Estimated by a model fitted to DFT

Formula; Case; Theory; Diffusion barrier [eV]
bixbyite In2O3; N_O–V_O pair with charge +3; ML-estimated r2SCAN; 1.45